{"formula": "Y2Mg3Zn6", "sg": "Cmmm", "xc": "ML-DFT (r2SCAN)", "CIE 1976 lightness": 83}
{"formula": "YbTa2HO2", "sg": "P-3m1", "xc": "ML-DFT (r2SCAN)", "CIE 1976 lightness": 73}
{"formula": "ScZr3Ru4", "sg": "Pmmm", "xc": "ML-DFT (r2SCAN)", "CIE 1976 lightness": 76}
{"formula": "Ta2Ru6B", "sg": "Fm-3m", "xc": "ML-DFT (r2SCAN)", "CIE 1976 lightness": 80}
{"formula": "SrPd2Sn2", "sg": "I4/mmm", "xc": "ML-DFT (r2SCAN)", "CIE 1976 lightness": 78}
{"formula": "TaRh4Pd3", "sg": "P4/mmm", "xc": "ML-DFT (r2SCAN)", "CIE 1976 lightness": 85}
{"formula": "W3Fe2Ir2", "sg": "Cmmm", "xc": "ML-DFT (r2SCAN)", "CIE 1976 lightness": 82}
{"formula": "Pd3Cu2", "sg": "Fdd2", "xc": "ML-DFT (r2SCAN)", "CIE 1976 lightness": 83}
{"formula": "BaY2Mn2O7", "sg": "I4/mmm", "xc": "ML-r2SCAN+U", "CIE 1976 lightness": 38}
{"formula": "Pd2Ir5GaB2", "sg": "P4/mbm", "xc": "ML-DFT (r2SCAN)", "CIE 1976 lightness": 80}
{"formula": "As6RhAu", "sg": "Pnma", "xc": "ML-DFT (r2SCAN)", "CIE 1976 lightness": 78}
{"formula": "Ba5Pd2Au5", "sg": "C2/m", "xc": "ML-DFT (r2SCAN)", "CIE 1976 lightness": 70}
{"formula": "Ba6Sc5Ga6Sn3", "sg": "P3m1", "xc": "ML-r2SCAN+rVV10", "CIE 1976 lightness": 75}
{"formula": "V2CrAl", "sg": "Fm-3m", "xc": "ML-DFT (r2SCAN)", "CIE 1976 lightness": 79}
{"formula": "Lu3Ga8", "sg": "Immm", "xc": "ML-DFT (r2SCAN)", "CIE 1976 lightness": 81}
{"formula": "La10ZrPt2Au3", "sg": "Cm", "xc": "ML-DFT (r2SCAN)", "CIE 1976 lightness": 84}
{"formula": "Ca3Au4Zn", "sg": "R-3m", "xc": "ML-DFT (r2SCAN)", "CIE 1976 lightness": 83}
{"formula": "Re4Zn3", "sg": "P6/mmm", "xc": "ML-DFT (r2SCAN)", "CIE 1976 lightness": 81}
{"formula": "Ta8Rh7Au", "sg": "P-6m2", "xc": "ML-DFT (r2SCAN)", "CIE 1976 lightness": 80}
{"formula": "Y5Lu15ZrGe9", "sg": "P6_3/mcm", "xc": "ML-DFT (r2SCAN)", "CIE 1976 lightness": 75}
{"formula": "RePt12Mg3", "sg": "P4/mmm", "xc": "ML-DFT (r2SCAN)", "CIE 1976 lightness": 85}
{"formula": "Sc2MgBi", "sg": "P4/mmm", "xc": "ML-DFT (r2SCAN)", "CIE 1976 lightness": 77}
{"formula": "LaAu3Si", "sg": "I4mm", "xc": "ML-DFT (r2SCAN)", "CIE 1976 lightness": 79}
{"formula": "Zr5Mg3N", "sg": "P6_3/mcm", "xc": "ML-DFT (r2SCAN)", "CIE 1976 lightness": 78}